formula  space group  system  method  remark  result
PaF2  I41/a, No. 88  -  ML-HSE06  -  predicted band gap 0.41 eV
Sr4Bi3I  Pm-3m, No. 221  -  ML-r2SCAN+rVV10  -  predicted band gap 0.00 eV
Sc2Se3(001) [Fddd]/Ge2Sb2Te5(0001) [P-3m1] heterojunction  -  -  ML-r2SCAN+rVV10 with HSE06 band edges  -  valence band offset ΔEv (positive if lower in the substrate) -0.35 eV
Ge/ZnMgS (Zn content 37.5%) grown on GaAs(001)  -  -  ML-HSE06 + SOC  this method failed a lab check  valence band offset ΔEv (positive if lower in the second layer) 2.45 eV
MgHfGe3O9  I4/mmm, No. 139  -  ML-TASK  -  predicted band gap 4.15 eV
a-(GeO2)0.97(SiO2)0.03  -  -  ML-r²SCAN  a learned potential made the glass  dielectric constant κ (static) 5.54
MnHf2N3  I4/mmm, No. 139  neutral N-site vacancy (VN), nitrogen chemical potential at its upper limit  ML-r²SCAN  -  ΔEf 2.33 eV
ZrSiO4/1L-MoS2 insulator-semiconductor interface  -  -  ML-r2SCAN with hybrid band edges  a learned potential made the glass; this method failed a lab check  conduction band offset (CBO, barrier for electrons) 2.20 eV
SrSnBi(0001) slab  P-3m1, No. 164  -  ML-r2SCAN+rVV10  -  work function 3.07 eV
ScMgZn2  P4/mmm  -  ML-r²SCAN  -  electrical resistivity at 300 K 11.0 μΩ-cm
film of CsAu(110) [Pm-3m] on CoF2(100) [P42/mnm]  -  -  ML-r2SCAN+rVV10  this method failed a lab check  work per unit area to separate the interface into two free surfaces 0.63 J m-2
TiPtNi  P4/mmm, No. 123  -  ML-r²SCAN  -  enthalpy of formation -0.71 eV per atom
a-Si0.64Y0.36O1.511N0.206  -  -  ML-r²SCAN  a learned potential made the glass  energy of formation -2.99 eV per atom
TiW(100) [Fd-3m] [bcc (100)] deposited on MgF2(100) [P42/mnm]  -  -  ML-r2SCAN+rVV10 with HSE06 band edges  this method failed a lab check  Schottky barrier Φn 2.14 eV
La4Pd3Zn  Pmm2  -  ML-r²SCAN  -  bulk modulus B0 62 GPa
CaAl2Te4  P4/nbm, No. 125  Zr-for-Al substitution (ZrAl), in the growth limit that most favours this defect  ML-r2SCAN+rVV10 with HSE06 band edges  further charges may be stable  energy of defect formation with the Fermi level at the gap centre 1.20 eV
BaBe2S3  Cc, No. 9  S-site vacancy (VS)  ML-DD-RSH-CAM  further charges may be stable  (1+/0) level relative to the valence band maximum 3.03 eV
bilayer As2O3  -  -  ML-r2SCAN+rVV10  this method failed a lab check  energy per unit area required to separate the layers 0.285 J m-2
a-Ge20As15Te42Se23 (at.%)  -  -  ML-r²SCAN  a learned potential made the glass  dielectric constant κ (static) 17.0
Tm2O3(110) [Ia-3]/SeO2(100) [P42/mbc] heterojunction  -  -  ML-r2SCAN+rVV10 with HSE06 band edges  4f levels left out  valence band offset ΔEv (positive if lower in the substrate) 1.08 eV
a-(HfO2)0.497(BaO)0.32(Ta2O5)0.095(La2O3)0.089  -  -  ML-r2SCAN+rVV10  a learned potential made the glass  Young's modulus of elasticity 80 GPa
Sc2Ga3  Cmcm  -  ML-r²SCAN  -  Drude plasma frequency 3.59 eV
Cr19La8(01-12) slab  R3c, No. 161  -  ML-r²SCAN  -  surface energy 1.07 J m-2
Ba6AgS5  R32, No. 155  -  ML-HSE06  -  predicted band gap 0.00 eV
Tb7AlGa8NiSn7(001) slab  I4/mmm, No. 139  -  ML-r²SCAN  -  DFT-r2SCAN adsorption energy of atomic hydrogen 0.00 eV
amorphous SiO2/HfO2 stack with an oxide layer whose cations are 50% germanium and 50% scandium  -  -  ML-r²SCAN  a learned potential made the glass; this method failed a lab check; the HfO2 is largely crystalline  Vt shift -0.090 V
Na3NbS4  Fdd2, No. 43  -  ML-r²SCAN  -  bulk modulus B0 23.6 GPa
4H-SiC(000-1) covered by Be4B  -  -  ML-r²SCAN  -  specific interfacial energy 1.87 J m-2
crystalline Zr3MoC4/ZrO2, with 2 interfacial O atoms per nm²  -  -  ML-r²SCAN  a learned potential made the glass; this method failed a lab check  effective work function 3.59 eV
Cmcm YGe(111) on P63mc AlN(10-10)  -  -  ML-r2SCAN+rVV10  this method failed a lab check  work per unit area to separate the interface into two free surfaces 1.79 J m-2
Ir3Sc/HfO2  -  -  ML-r²SCAN  a learned potential made the glass; this method failed a lab check  effective work function 4.13 eV
Al0.5Ga0.5As0.875Sb0.125/Cd0.6875Mg0.3125S0.625Se0.375 on GaAs(001)  -  -  ML-HSE06 + SOC  this method failed a lab check  valence band offset ΔEv (positive if lower in the second layer) 1.38 eV